crystal & symmetry & method & result \\
\hline
Al2Rh3Sb2 & C2/m & ML-r²SCAN & free-carrier plasma frequency 4.08 eV \\
Au$_{7}$InGe$_{2}$ & #139 & ML-r2SCAN, from the Fermi surface & mean plasma frequency 6.33 eV \\